Formula, Space group, Case, Method, Remark, Result
a-Ge0.56Si0.23Y0.21O1.895, -, -, ML-r²SCAN+rVV10, a learned potential made the glass, Young's modulus E 69 GPa
SrCaSiSe4(011) surface, P2_1/m, from the bulk band edges, ML-r²SCAN+rVV10, -, IP 4.9 eV